Ti$_{13}$Si$_{2}$Pt$_{3}$N$_{6}$ (P$\bar{6}$m2, #187)
functional: ML-r²SCAN
plasma frequency: 2.66 eV

Sr3NiEr7 (R3m)
functional: ML-r²SCAN
plasma frequency: 1.46 eV

Bi$_{4}$Th$_{10}$La$_{8}$SrTe (P4/mmm, #123)
functional: ML-r²SCAN
plasma frequency: 3.22 eV

NiFe$_{4}$ (C2/m, #12)
functional: ML-r²SCAN
plasma frequency: 6.50 eV

MoNbTi$_{2}$ (Cmcm, #63)
functional: ML-r²SCAN
plasma frequency: 4.70 eV

La$_{8}$AsTe$_{5}$ (I$\bar{4}$, #82)
functional: ML-r²SCAN+rVV10
plasma frequency: 1.84 eV

GaTi$_{6}$Sb (Amm2, #38)
functional: ML-r²SCAN
plasma frequency: 1.73 eV

FeCoN$_{2}$ (R3m, #160)
functional: ML-r²SCAN
plasma frequency: 2.79 eV

Sn$_{3}$IrLa$_{3}$ (C2/m, #12)
functional: ML-r²SCAN
plasma frequency: 1.93 eV

GaPd$_{5}$Si (P4/mmm, #123)
functional: ML-r²SCAN
plasma frequency: 5.09 eV

TaNi7As2 (I4/mmm)
functional: ML-r²SCAN
plasma frequency: 3.07 eV

CoFe$_{4}$Ti (F$\bar{4}$3m, #216)
functional: ML-r²SCAN
plasma frequency: 3.55 eV

Ca2Y3Zn10In3Pd4 (R-3)
functional: ML-r²SCAN
plasma frequency: 3.39 eV

Zr4Ga2CN (P-3m1)
functional: ML-r²SCAN
plasma frequency: 3.58 eV

GaCu$_{2}$Ba$_{6}$ (Fmmm, #69)
functional: ML-r²SCAN+rVV10
plasma frequency: 2.60 eV

Ag$_{4}$Cu$_{6}$Ga$_{2}$Mg$_{3}$ (C2/m, #12)
functional: ML-r²SCAN
plasma frequency: 6.92 eV

Sc3HfN4 (C2/m)
functional: ML-r²SCAN
plasma energy in r2SCAN: 4.93 eV

Y3Ti3NiCO3 (Cm)
functional: ML-r²SCAN
plasma energy in r2SCAN: 2.29 eV

Pt$_{6}$Bi$_{4}$O$_{19}$ (I23, #197)
functional: ML-r²SCAN
plasma frequency: 0.95 eV

Ti$_{3}$Si (I4/mmm, #139)
functional: ML-r²SCAN+rVV10
plasma frequency: 3.34 eV

Zn$_{3}$CoMg$_{2}$ (R$\bar{3}$m, #166)
functional: ML-r²SCAN
plasma frequency: 4.06 eV

Au$_{2}$Sn$_{3}$Ga$_{12}$Zn$_{2}$Pa (I4/mmm, #139)
functional: ML-r²SCAN
plasma frequency: 4.64 eV

Co$_{5}$Mn$_{2}$Ti (I4/mmm, #139)
functional: ML-r²SCAN
plasma frequency: 3.18 eV

Pt$_{6}$Rh$_{2}$Co (C2/m, #12)
functional: ML-r²SCAN
plasma frequency: 4.77 eV